ML-DFT (r2SCAN) predicts that HfTa6O12 (Imm2) has a minimum lattice thermal conductivity of 1.28 W/(m K).

ML-r2SCAN+rVV10 predicts that Ca₉La₃C₂Se₄ (C2) (remark: probably metallic, and in good metals electrons carry most of the heat) has a minimum lattice thermal conductivity of 0.560 W/(m K).

ML-r2SCAN+rVV10 gives La7BiSn2Au2 (I4/mmm) (remark: probably metallic, and in good metals electrons carry most of the heat) a minimum lattice thermal conductivity of 0.360 W/(m K).

ML-DFT (r2SCAN) predicts that the scandium gold aluminum antimonide ScAuAl₄Sb₂ (R3̄m) (remark: probably metallic, and in good metals electrons carry most of the heat) has a minimum lattice thermal conductivity of 0.689 W/(m K).

ML-DFT (r2SCAN) predicts that Ag₂CuSiSe₄ (I4̄) (remark: probably metallic, and in good metals electrons carry most of the heat) has a minimum lattice thermal conductivity of 0.453 W/(m K).

ML-DFT (r2SCAN) predicts that the Ta-W-Nb compound TaW₅Nb₆ (Immm) (remark: probably metallic, and in good metals electrons carry most of the heat) has a minimum lattice thermal conductivity of 0.794 W/(m K).

ML-DFT (r2SCAN) gives Mg4Al12Ag2Pt3 (P2/c) (remark: probably metallic, and in good metals electrons carry most of the heat) a minimum lattice thermal conductivity of 0.85 W/(m K).

ML-DFT (r2SCAN) predicts that the platinum tin germanide Pt₄SnGe₃ (Pm) (remark: probably metallic, and in good metals electrons carry most of the heat) has a minimum lattice thermal conductivity of 0.658 W/(m K).

ML-DFT (r2SCAN) predicts that Nb₁₁Cu₁₁Ge₂Mo₈ (P4/mmm) (remark: probably metallic, and in good metals electrons carry most of the heat) has a minimum lattice thermal conductivity of 1.02 W/(m K).

ML-DFT (r2SCAN) gives IrAu12Si16P3 (P1) a minimum lattice thermal conductivity of 0.714 W/(m K).

ML-DFT (r2SCAN) gives the calcium silver silicide CaAg₂Si₂ (I4/mmm) (remark: probably metallic, and in good metals electrons carry most of the heat) a minimum lattice thermal conductivity of 0.84 W/(m K).

ML-DFT (r2SCAN) predicts that the W-Fe-Ga compound WFeGa₂ (Amm2) (remark: probably metallic, and in good metals electrons carry most of the heat) has a minimum lattice thermal conductivity of 0.95 W/(m K).

ML-DFT (r2SCAN) gives Hf4Ru7As6 (Im-3m) (remark: probably metallic, and in good metals electrons carry most of the heat) a minimum lattice thermal conductivity of 0.99 W/(m K).

ML-DFT (r2SCAN) predicts that the Sc-Ir-Pd compound Sc₄Ir₃Pd (P4/mmm) (remark: probably metallic, and in good metals electrons carry most of the heat) has a minimum lattice thermal conductivity of 0.814 W/(m K).

ML-DFT (r2SCAN) gives Y₆Ga₁₅Fe₅GeW (F4̄3m) (remark: probably metallic, and in good metals electrons carry most of the heat) a minimum lattice thermal conductivity of 0.84 W/(m K).

ML-DFT (r2SCAN) predicts that Cr₂SeO₄ (I4cm) has a minimum lattice thermal conductivity of 1.39 W/(m K).

ML-DFT (r2SCAN) gives the niobium platinum oxide Nb₃Pt₄O₂ (C2/m) (remark: probably metallic, and in good metals electrons carry most of the heat) a minimum lattice thermal conductivity of 0.89 W/(m K).

ML-DFT (r2SCAN) predicts that the Mg-Pt-Ag-Au compound MgPtAgAu (F4̄3m) (remark: probably metallic, and in good metals electrons carry most of the heat) has a minimum lattice thermal conductivity of 0.575 W/(m K).

ML-DFT (r2SCAN) predicts that the bismuth copper oxide BiCu₂O₄ (I4₁/a) has a minimum lattice thermal conductivity of 1.08 W/(m K).

ML-r2SCAN+U predicts that the barium lutetium aluminum oxide BaLuAl₄O₇ (P2₁) has a minimum lattice thermal conductivity of 1.24 W/(m K).

ML-r2SCAN+rVV10 predicts that the rubidium mercury iridium chloride RbHgIrCl₆ (P312) has a minimum lattice thermal conductivity of 0.312 W/(m K).

ML-DFT (r2SCAN) predicts that the Pd-Mg-Sn compound Pd₉MgSn₂ (Aea2) (remark: probably metallic, and in good metals electrons carry most of the heat) has a minimum lattice thermal conductivity of 0.758 W/(m K).

ML-DFT (r2SCAN) gives the Ta-Pd-Al compound Ta₄PdAl (P4/mcc) (remark: probably metallic, and in good metals electrons carry most of the heat) a minimum lattice thermal conductivity of 0.86 W/(m K).

ML-DFT (r2SCAN) predicts that FrCsS2 (R-3m) has a minimum lattice thermal conductivity of 0.239 W/(m K).

ML-DFT (r2SCAN) gives the iron chromium palladium sulfide FeCrPdS₄ (Imma) (remark: probably metallic, and in good metals electrons carry most of the heat) a minimum lattice thermal conductivity of 0.87 W/(m K).

ML-DFT (r2SCAN) predicts that Sn2Zn11 (I4/mmm) (remark: probably metallic, and in good metals electrons carry most of the heat) has a minimum lattice thermal conductivity of 0.633 W/(m K).

ML-DFT (r2SCAN) predicts that WN (Fm-3m) (remark: probably metallic, and in good metals electrons carry most of the heat) has a minimum lattice thermal conductivity of 1.55 W/(m K).

ML-DFT (r2SCAN) gives the Ca-Ni-Al compound CaNiAl₄ (Cmcm) (remark: probably metallic, and in good metals electrons carry most of the heat) a minimum lattice thermal conductivity of 1.28 W/(m K).

ML-r2SCAN+rVV10 predicts that the strontium lithium calcium arsenide Sr₉LiCaAs₇ (C2/m) has a minimum lattice thermal conductivity of 0.487 W/(m K).

ML-DFT (r2SCAN) gives SrMgB₂O₅ (P2₁/c) a minimum lattice thermal conductivity of 1.40 W/(m K).

ML-DFT (r2SCAN) predicts that the Zr-Ni-Zn compound Zr₃Ni₈Zn (R3m) (remark: probably metallic, and in good metals electrons carry most of the heat) has a minimum lattice thermal conductivity of 1.18 W/(m K).

ML-DFT (r2SCAN) gives the cobalt gallium selenide CoGa₂Se₄ (I4̄) a minimum lattice thermal conductivity of 0.568 W/(m K).